# Predictions of a model fitted to DFT

formula	theory	remark	W_sep [J/m²]
P21/c lanthanum vanadate (011) covered by I4/mmm NbGa3 (101)	ML-r²SCAN+rVV10	this method failed a lab check	0.99